Neither calculated nor measured, every value below is a machine-learned model's estimate of what the named method would find. Some random noise has been added.

Result for the PdIn/Ge(001) interface with substitutional Ga (remark: an idealized interface), estimated r2SCAN level, solute segregation energy (energy with the dopant at its preferred interface site less that with it in the semiconductor): about -0.50 eV.
Here the solute segregation energy (energy with the dopant at its preferred interface site less that with it in the semiconductor) for a single O interstitial at the boundary between Ge(110) and a film of ScNi2 (relaxed from COD 1522484) (remark: an idealized interface) is given by estimated r2SCAN as -2.0 eV.
Using estimated r2SCAN, we find that the segregation energy (energy change on moving the dopant from inside the semiconductor to its most stable interface site) for an interface between La4Rh3 and Si(111) containing B occupying one Si site (remark: an idealized interface) is about -1.1 eV.
With the estimated r2SCAN functional, the interfacial segregation energy (energy at the preferred interface site, taking the semiconductor interior as zero) for In at a site normally held by Si at the plane of contact between HfH2 and Si(001) (remark: an idealized interface) works out to about -1.42 eV.
The estimated r2SCAN prediction for the segregation energy (minimum dopant energy over interface sites minus its energy within the semiconductor) of Be on a host lattice site at the junction of NiAs2 (relaxed from COD 9012572) and Si(001) (remark: an idealized interface) is about -1.1 eV.
At the estimated r2SCAN level, the dopant segregation energy for an interstitial Sc atom at an interface site in the amorphous Sc0.8Y0.2O1.5/Si(001) stack (remark: an idealized interface; a learned potential made the glass) is -3.0 eV.
What does estimated r2SCAN give for the best-site segregation energy of Te substituting for Si at the interface of Ta2Si on Si(001) (remark: an idealized interface)? -1.4 eV.
Our estimated r2SCAN estimate of the interface segregation energy (lowest-energy interface site minus semiconductor bulk site) for B on a host lattice site at the SiGe(001) face beneath a layer of NbSi2 (CrSi2 type) (remark: an idealized interface) is -0.2 eV.
Note on the Ta_i defect sitting between the Ru film and the Ge(111) surface (remark: an idealized interface): interface segregation energy (lowest-energy interface site minus semiconductor bulk site) with estimated r2SCAN is -4.4 eV.
Within estimated r2SCAN, the segregation energy per dopant atom for one Zn atom in an interstitial position sitting between the CaPb3 film and the Si(001) surface (remark: an idealized interface) comes to about -2.14 eV.
